According to ML-r2SCAN+rVV10, LaSiYOx glass (La:Si:Y = 45:34:21) (remark: a learned potential made the glass) has a ΔEf of -3.57 eV/atom.
At the ML-DFT-r2SCAN level, TbNiGa2 (space group Cmcm) shows an enthalpy of formation of -0.70 eV/atom.
According to ML-r2SCAN+rVV10, MnTl2RhI7 (space group Fdd2) has an electron band mass of 0.94 m_e.
According to ML-r2SCAN+rVV10 with HSE06 band edges, 1L-MoSi2N4 supported on TaC(100) (remark: this method failed a lab check) has a Schottky barrier height for electrons of 0.01 eV.
According to ML-DFT-HSE06, Li at an interstitial site in HfS2 (space group R-3m) (remark: further charges may be stable) has a trap level Et − Ev (0/+) of 1.79 eV.
At the ML-r2SCAN+rVV10 level, hexagonal BeO(10-10) covered by fcc Pt(111) (remark: this method failed a lab check) shows a work of separation of 1.03 J/m2.
According to ML-HSE06 on a learned potential's paths, migration of the Li interstitial in LiBiSbF12 (space group P-1) (ion charge: 2, path: the easiest) has a migration energy ΔEm of 0.61 eV.
At the ML-r2SCAN+U level, Sc2FeO4 (space group Imma) shows an electron band mass of 1.75 m_e.
According to ML-DFT-r2SCAN, a neutral Se vacancy defect in Ni2GaSe3 (space group Cc) (Se-rich) has a ΔEf of 2.57 eV.
At the ML-r2SCAN+rVV10 level, barium aluminum niobium oxide glass (Al/(Ba+Al+Nb) = 0.19, Nb/(Ba+Al+Nb) = 0.04) (remark: a learned potential made the glass) shows a material density of 5.22 g/cc.
At the ML-r2SCAN+rVV10 level, Ca2MnSe3(210) (space group Pnma) shows a surface energy γ of 0.61 J/m2.
At the ML-r2SCAN+rVV10 level, ScBeMn (space group P-6m2) shows a B0 of 77 GPa.
At the ML-DFT-HSE06 level, Rb4I2O9 (space group P4/mmm) shows a high-frequency dielectric constant ε∞ of 2.56.
According to ML-r2SCAN+U, Na2Li3Fe5O10 (space group Pna21) (remark: without LO-TO splitting) has a highest-frequency Γ mode without LO–TO splitting of 776 cm-1.
According to ML-DFT-r2SCAN, SAu5Bi4 (space group I4) has an estimated electronic band gap of 0.00 eV.
According to ML-DFT-r2SCAN, Ti5Pd4(120) (space group Pnma) has a work function of 4.01 eV.
At the ML-DFT-HSE06 level, Al–Ge–Se glass (22 at.% Al, 25 at.% Ge and 53 at.% Se) (remark: a learned potential made the glass) shows an estimated electronic gap not counting tail states of 2.45 eV.
According to ML-DFT-r2SCAN, YOsSiP(001) (space group P4/nmm) has a surface energy γ of 1.05 J/m2.
According to ML-HSE06 + spin-orbit coupling, the Zn0.4375Mg0.5625S0.6875Te0.3125/Al0.8125Ga0.1875As0.5625P0.4375 heterojunction (substrate: GaP(001)) (remark: this method failed a lab check) has a conduction band offset ΔEc (positive if lower in Zn0.4375Mg0.5625S0.6875Te0.3125) of -0.17 eV.
At the ML-r2SCAN with HSE06 band edges level, Al vacancy in ZnAlAsS (space group R3m) (in the growth that favours it most) (remark: further charges may be stable) shows a defect formation energy E^f for a mid-gap Fermi level of 3.04 eV.
According to ML-r2SCAN with HSE06 band edges, a film of TiFe on SiGe(100) (remark: this method failed a lab check) has a Schottky barrier height for electrons of 0.52 eV.
According to ML-DFT-r2SCAN, SrMg6ZnGa2Pd4 (space group Pm) has a modulus of rigidity (G) of 26.0 GPa.
At the ML-DFT-r2SCAN level, Co in dilute solid solution in P (space group I4/mmm) shows an E_sol relative to the pure solute element of 0.14 eV.
According to ML-DFT-r2SCAN, Mg9Ti4In11Ga6Hg4 (space group Cmcm) has an estimated electronic band gap of 0.00 eV.